InAl2P3 [Cc] by ML-r2SCAN+rVV10, quasi-harmonic to first order -> mean linear thermal expansion at 300 K by r2SCAN 3.7 10⁻⁶/K